Machine-learning estimates, not calculations

At the estimated HSE06 level, Mn on Hf's site next to W on Hf's site in monoclinic HfO2 shows a binding energy when E_F lies at the host's own trapped hole's level of -0.67 eV.

At the ML-HSE06 level, W at a site normally held by Zr next to a single Sn atom replacing Zr in monoclinic ZrO2 in P21/c shows a pair binding energy at total charge +2 of 0.26 eV.